Predictions of a model fitted to DFT for known or invented materials

With ML-r²SCAN+U, we obtain for orthorhombic Sr3Co3NiPd4O14 [Pnma] an elastic stiffness C11 of 220 GPa.

Calculations on orthorhombic Pr2Zn6Co2PtRh [Cmmm] with ML-r2SCAN yield an elastic stiffness C11 of 156 GPa.

Calculations on tetragonal Y2TiRh4As3 [P-4m2] with ML-r2SCAN yield an elastic stiffness C11 of 202 GPa.

With ML-r2SCAN, we obtain for rhombohedral Mn3Al4Ag2 [R-3m] an elastic stiffness C11 of 185 GPa.